Estimated by a model fitted to DFT

We ran ML-estimated r²SCAN+rVV10 on rhombohedral Bi3Se4(0001) on cubic Si(110) (remark: this method failed a lab check: work of separation) and found that its work of separation is 1.65 J/m².

When tetragonal FePd(001) on cubic Li2O(111) is calculated with ML-estimated r²SCAN+rVV10 (remark: this method failed a lab check: work of separation), the work of separation is 1.3 J/m².

When cubic ScAuSn(100) on cubic BP(100) is calculated with ML-estimated r²SCAN+rVV10, the work of separation is 2.07 J/m².

When hexagonal Ti(0001) on rhombohedral BiI3(0001) is calculated with ML-estimated r²SCAN+rVV10 (remark: this method failed a lab check: work of separation), the work of separation is 1.56 J/m².

We ran ML-estimated r²SCAN+rVV10 on tetragonal CuAlTe2(110) on orthorhombic CaB2O4(001) and found that its work of separation is 0.39 J/m².

When R-3 ZnTiO3(10-14) on Fm-3m Cs2PtCl6(110) is calculated with ML-estimated r²SCAN+rVV10, the work of separation is 0.34 J/m².

When cubic TaN(100) on cubic Ti2C(111) is calculated with ML-estimated r²SCAN+rVV10, the work of separation is 4.37 J/m².

We ran ML-estimated r²SCAN+rVV10 on cubic Pt(100) on monoclinic HfSe3(001) (remark: this method failed a lab check: work of separation) and found that its work of separation is 1.73 J/m².

When Rh(001) on a TaSi2(11−21) substrate is calculated with ML-estimated r²SCAN+rVV10 (remark: this method has passed no lab check, and failed one on pairs that react), the work of separation is 5.16 J/m².

When hexagonal ThNi2(10-10) on cubic ZnS(110) is calculated with ML-estimated r²SCAN+rVV10 (remark: this method failed a lab check: work of separation), the work of separation is 1.86 J/m².

When tetragonal ZnSb2O6(100) on tetragonal Ba3In2O6(001) is calculated with ML-estimated r²SCAN+rVV10, the work of separation is 0.7 J/m².

When tetragonal Ta2B(101) on tetragonal W2B(001) is calculated with ML-estimated r²SCAN+rVV10, the work of separation is 5.76 J/m².

We ran ML-estimated r²SCAN+rVV10 on R-3c LaCuO3(10-14) on Fm-3m Au(111) and found that its work of separation is 1.28 J/m².

When monoclinic ZrTe3(001) on cubic NaF(100) is calculated with ML-estimated r²SCAN+rVV10 (remark: this method failed a lab check: work of separation), the work of separation is 0.19 J/m².

When hexagonal Tb(10-11) on trigonal MgCl2(0001) is calculated with ML-estimated r²SCAN+rVV10 (remark: this method failed a lab check: work of separation), the work of separation is 0.46 J/m².

We ran ML-estimated r²SCAN+rVV10 on monoclinic Ga2O3(100) on orthorhombic FeSe2(001) and found that its work of separation is 0.49 J/m².

We ran ML-estimated r²SCAN+rVV10 on hexagonal Ti2GaN(0001) on orthorhombic Ga(001) and found that its work of separation is 3.84 J/m².

We ran ML-estimated r²SCAN+rVV10 on monoclinic Cu6Sn5(001) on cubic YbHg(100) and found that its work of separation is 2.33 J/m².

When trigonal Ti2O(0001) on cubic HoTe(100) is calculated with ML-estimated r²SCAN+rVV10, the work of separation is 2.31 J/m².

When tetragonal NbGa3(112) on orthorhombic WTe2(001) is calculated with ML-estimated r²SCAN+rVV10, the work of separation is 0.66 J/m².

When hexagonal WB2(0001) on rhombohedral CuInO2(01-12) is calculated with ML-estimated r²SCAN+rVV10 (remark: this method failed a lab check: work of separation), the work of separation is 2.66 J/m².

When P63/mmc WS2(0001) on R-3m Ba3P2O8(0001) is calculated with ML-estimated r²SCAN+rVV10, the work of separation is 0.33 J/m².

We ran ML-estimated r²SCAN+rVV10 on cubic Pd3Sn(111) on tetragonal SnO2(101) (remark: this method failed a lab check: work of separation) and found that its work of separation is 1.64 J/m².

We ran ML-estimated r²SCAN+rVV10 on Li(110) on a MgO(001) substrate (remark: this method failed a lab check: a work of adhesion's change between two substrates) and found that its work of separation is 0.76 J/m².

We ran ML-estimated r²SCAN+rVV10 on P-62m CaAgAs(10-10) on R-3m Bi2Se3(0001) and found that its work of separation is 0.72 J/m².

When Cd(0001) on a Ti5Si3(10−10) substrate is calculated with ML-estimated r²SCAN+rVV10 (remark: this method has passed no lab check, and failed one on pairs that react), the work of separation is 1.68 J/m².

We ran ML-estimated r²SCAN+rVV10 on TaN(11-20) [P-62m] on cubic Si(110) (remark: this method failed a lab check: work of separation) and found that its work of separation is 2.19 J/m².

When cubic ScSb(100) on tetragonal Zr5Te4(110) is calculated with ML-estimated r²SCAN+rVV10, the work of separation is 0.81 J/m².

We ran ML-estimated r²SCAN+rVV10 on hexagonal TaGe2(10-11) on cubic MgS(100) (remark: this method failed a lab check: work of separation) and found that its work of separation is 0.59 J/m².

When cubic Ca3PN(110) on cubic CsPbBr3(110) is calculated with ML-estimated r²SCAN+rVV10, the work of separation is 0.64 J/m².

When tetragonal Ni2B(110) on trigonal TiSe2(0001) is calculated with ML-estimated r²SCAN+rVV10, the work of separation is 1.72 J/m².

When orthorhombic NiB(010) on cubic Cs2SnCl6(100) is calculated with ML-estimated r²SCAN+rVV10 (remark: this method failed a lab check: work of separation), the work of separation is 0.2 J/m².